{"compound": "LuIn₃", "space_group": "P6₃/mmc, hexagonal", "method": "ML-DFT-r2SCAN", "shear modulus [GPa]": 24.0}
{"compound": "YCo₄Al", "space_group": "Cmmm, orthorhombic", "method": "ML-DFT-r2SCAN", "shear modulus [GPa]": 63}
{"compound": "MgCoF₆", "space_group": "P3̄1c, trigonal", "method": "ML-r²SCAN+U", "shear modulus [GPa]": 39.3}
{"compound": "NiPdMg₂", "space_group": "Pmc2₁, orthorhombic", "method": "ML-DFT-r2SCAN", "shear modulus [GPa]": 36.8}
{"compound": "LaThMg2In2Si4Pt2", "space_group": "R-3m", "method": "ML-DFT-r2SCAN", "shear modulus [GPa]": 49}
{"compound": "BaCrAs", "space_group": "P4/nmm, tetragonal", "method": "ML-r²SCAN+rVV10", "shear modulus [GPa]": 19.8}
{"compound": "BaCuCr₂O₈", "space_group": "P1̄, triclinic", "method": "ML-r²SCAN+U", "shear modulus [GPa]": 27.6}
{"compound": "La₃Mg₂Sc₉Al₄", "space_group": "P4₂/mnm, tetragonal", "method": "ML-DFT-r2SCAN", "shear modulus [GPa]": 34.1}
{"compound": "Na₂NbSbO₆", "space_group": "R3̄, rhombohedral", "method": "ML-DFT-r2SCAN", "shear modulus [GPa]": 80}
{"compound": "Sc7AlCo4Ag4Sn6", "space_group": "P4/nmm", "method": "ML-r²SCAN+rVV10", "shear modulus [GPa]": 52}
{"compound": "SbRe₂O₆", "space_group": "C2/c, monoclinic", "method": "ML-r²SCAN+rVV10", "shear modulus [GPa]": 100}
{"compound": "KBaPS₄", "space_group": "Pnma, orthorhombic", "method": "ML-r²SCAN+rVV10", "shear modulus [GPa]": 10.9}
{"compound": "RbVO₂(TeO₄)", "space_group": "P2₁2₁2₁, orthorhombic", "method": "ML-DFT-r2SCAN", "shear modulus [GPa]": 25.4}
{"compound": "LaCo₂AgRu₅", "space_group": "P6₃/mmc, hexagonal", "method": "ML-DFT-r2SCAN", "shear modulus [GPa]": 53}
{"compound": "ZnTaAsO₆", "space_group": "P312, trigonal", "method": "ML-DFT-r2SCAN", "shear modulus [GPa]": 63}
{"compound": "Sb2Hg3Pd7O14", "space_group": "C2/m", "method": "ML-DFT-r2SCAN", "shear modulus [GPa]": 33.8}
{"compound": "Hf₂Nb₄Ga₃C₂", "space_group": "R3m, rhombohedral", "method": "ML-DFT-r2SCAN", "shear modulus [GPa]": 103}
{"compound": "LaGa2Ge2", "space_group": "P-3m1", "method": "ML-DFT-r2SCAN", "shear modulus [GPa]": 28.0}
{"compound": "Cr₁₆Cd₈C₁₁", "space_group": "R3̄m, rhombohedral", "method": "ML-DFT-PBEsol", "shear modulus [GPa]": 83}
{"compound": "Y₄Ge₃Sb₄MoPd₄", "space_group": "Pmc2₁, orthorhombic", "method": "ML-DFT-r2SCAN", "shear modulus [GPa]": 45.7}
{"compound": "Sc₂PdSn₃", "space_group": "P6₃/mmc, hexagonal", "method": "ML-DFT-r2SCAN", "shear modulus [GPa]": 31.3}
{"compound": "Pd₃Co₄Mg₄", "space_group": "I4̄3m, cubic", "method": "ML-DFT-r2SCAN", "shear modulus [GPa]": 42.4}
{"compound": "Ti₄AgAu", "space_group": "P4/mmm, tetragonal", "method": "ML-DFT-r2SCAN", "shear modulus [GPa]": 55}
{"compound": "LaGa₇P₈", "space_group": "F4̄3m, cubic", "method": "ML-r²SCAN+rVV10", "shear modulus [GPa]": 40.0}